According to ML-DFT (r2SCAN), Ca3HfZrTeO10 (R3) has a static permittivity of 18.3.
At the ML-r²SCAN+rVV10 level, Cs2Hf(OH)6 (R-3) shows a shear modulus of 13.4 GPa.
According to ML-r²SCAN+rVV10, a two-layer Sr2Tl2Se5 slab (remark: this method failed a lab check) has a work of separation of 0.312 J/m².
At the ML model of a learned potential level, amorphous As26Ge5Se69 shows a density of 4.16 g/cm³.
According to ML-DD-RSH-CAM, substitutional germanium on the phosphorus site in BaCuSi2P3 (P2_1/m) (remark: further charges may be stable) has a transition level above valence band (0/-1) of 0.50 eV.
At the ML-r²SCAN+rVV10 with HSE06 band edges level, monolayer ZrNCl on an In(101) electrode (remark: this method failed a lab check) shows an electron barrier of 0.16 eV.
At the ML-r²SCAN+rVV10 level, Cs2NdAcSe2S2 (Pm) shows a shear modulus of 20.7 GPa.
At the ML-RPBE level, the (112) surface of KSbTe2 (P-1) shows an adsorption energy of H by RPBE of 0.73 eV.
According to ML-r²SCAN+rVV10 with HSE06 band edges, substitutional phosphorus on the sulfur site in tungsten(IV) sulfide (R3m) (optimal growth conditions for forming the defect) (remark: further charges may be stable) has a formation energy with Fermi level in mid gap of 0.36 eV.
At the ML-DFT (r2SCAN) level, the (001) CaLa3Ga7Ni9 surface (P42_12) shows a surface energy of 1.13 J/m2.
At the ML-r²SCAN+rVV10 level, RbInSb4 (C2) (temperature: 300) shows a mean lattice thermal conductivity with one isotope of each element at 300 K by the Boltzmann equation in r2SCAN of 0.89 W/(m K).
According to ML-r²SCAN and HSE06, Sr2CrF8 (C2/m) has a static permittivity of 7.1.
At the ML-r²SCAN+D4 level, the (001) beryllium monosulfide surface (P4/nmm) shows an ionization energy of 6.44 eV.
At the ML-r²SCAN+rVV10 level, La0.35Se0.2S0.45 glass (remark: a learned potential made the glass) shows a density of 5.28 g/cm³.
At the ML-r²SCAN+rVV10 level, Ga0.08Zr0.06Te0.56Se0.3 glass (remark: a learned potential made the glass) shows a Young's modulus of 21.0 GPa.
According to ML-r²SCAN with HSE06 band edges, Sr on Ag's site in Ag3AuSeS (I213) (in the growth that favours it most) (remark: further charges may be stable) has a formation energy with Fermi level in mid gap of 0.96 eV.
According to ML-r²SCAN on a learned potential's paths, molybdenum vacancy migration in YMgInGaMo6 (Cmcm) (path: the easiest) has a migration barrier of 1.72 eV.
At the ML-DFT (r2SCAN) level, a neutral vacancy on the carbon sublattice in URh2B2C (I4/mmm) (C-rich) shows a defect formation energy of 0.87 eV.
According to ML-r²SCAN+rVV10, amorphous La68Hf32 oxynitride with 6% N (remark: a learned potential made the glass) has a density of 7.17 g/cm³.
At the ML-r²SCAN with HSE06 band edges level, the ZrGa2/6H-SiC(0001) contact (remark: this method failed a lab check) shows an electron barrier of 0.92 eV.
According to ML-r²SCAN with HSE06 band edges, a copper interstitial in Zr3O3P2 (Cm) (optimal growth conditions for forming the defect) (remark: further charges may be stable) has a formation energy with Fermi level in mid gap of 1.11 eV.
According to ML-DFT (r2SCAN), paired Pd-on-Ni and Ni-on-Pd antisites in YNiPdSn (F-43m) (charge: 0) has an energy to exchange two nearby atoms of 0.08 eV.
At the ML-r²SCAN with HSE06 band edges level, substitutional bromine on the selenium site in Nb2Pd3Se8 (Pbam) (remark: further charges may be stable) shows a transition level above valence band (+1/0) of 0.82 eV.
At the ML-r²SCAN+D3 level, Ge0.26As0.36Te0.12Se0.26 glass (remark: a learned potential made the glass) shows a predicted gap without tail states of 1.26 eV.
According to ML-DFT (r2SCAN), KClF2 (R-3m) has a mean electron mass of 1.23 m_e.
At the ML-r²SCAN+rVV10 with HSE06 band edges level, Cmcm BaPdS2(110) on P4/nmm BiOF(001) shows a valence offset (film less substrate) of 3.08 eV.
According to ML-r²SCAN+rVV10 with HSE06 band edges, Cmc21 Bi2GeO5(100) on Cmc21 Si2N2O(100), fit 2 has a valence offset (film less substrate) of -0.19 eV.
According to ML-r²SCAN+rVV10, Zr0.44Hf0.4Si0.16O2 glass (remark: a learned potential made the glass) has a Young's modulus of 128 GPa.
According to ML-PBEsol + spin-orbit coupling, TaCo3 (I4/mmm) has a phonon-limited resistivity at 300 K of 19.1 μΩ cm.
At the ML-DFT (r2SCAN) level, ZrRhB4 (Pbam) shows an energy of formation of -0.62 eV/atom.
According to ML-DFT (r2SCAN), the (012) Zr2PdP surface (P2_1/m) has a work function of 3.89 eV.
At the ML-DFT-PBEsol level, the (102) YWC2 surface (Pnma) shows a work function of 3.30 eV.